Machine-learning estimates, not calculations

polar orthorhombic HfO2, substitutional Ta on the Hf site in the first coordination shell of Sc at a site normally held by Hf; surrogate HSE06; binding energy (positive if they attract) (between neutral defects) 4.22 eV
rutile GeO2 (P42/mnm), Ba_Ge-Be_Ge complex; surrogate HSE06; energy lowering upon pairing, Ba_Ge(0) + Be_Ge(0) → Ba_Ge–Be_Ge(0) 2.71 eV
α-quartz SiO2, Ga on Si's site next to Sr on Si's site; ML-estimated HSE06; binding energy (positive if they attract) (Ga_Si(-1) + Sr_Si(0) → Ga_Si–Sr_Si(-1)) 1.08 eV
4H-SiC, nearest-neighbor pair of Sc replacing a C atom and F substituting for C; estimated HSE06; binding energy (positive if they attract) (F_C(+1) + Sc_C(+1) → F_C–Sc_C(+2)) 2.21 eV
theta-Al2O3 (C2/m), Se_O-Zr_Al complex; estimated HSE06; binding energy (positive if they attract) (Se_O(+1) + Zr_Al(+1) → Se_O–Zr_Al(+2)) -0.46 eV
wurtzite GaN (P63mc), Hf_Ga-La_Ga complex; surrogate HSE06; pair binding energy at total charge +1 0.12 eV
zinc-blende GaAs (F-43m), 1NN complex of an interstitial Fe atom with Na substituting for Ga; ML-HSE06; binding energy of the complex formed via Na_Ga(-1) + Fe_i(+1) → Na_Ga–Fe_i(0) 0.91 eV
monoclinic ZrO2, I at a site normally held by O with one As atom in place of a host O atom as its nearest neighbour; ML-predicted HSE06; neutral-state association energy 3.13 eV
silicon, single Ni interstitial next to the Na_i defect; ML-estimated HSE06; binding energy (positive if they attract) (Na_i(+1) + Ni_i(0) → Na_i–Ni_i(+1)) 0.06 eV
bulk hexagonal BN, Zn replacing a B atom beside C substituting for N; ML-predicted HSE06; neutral complex dissociation energy 0.88 eV